## Cu6Sn2Pt (C2/m, No. 12)
ML-r2SCAN results
imaginary part of the dielectric constant due to interband transitions at 5 eV: 7.6

## LaPt4Sn (P6/mmm, No. 191)
ML-r2SCAN results
imaginary part of the dielectric constant due to interband transitions at 5 eV: 7.2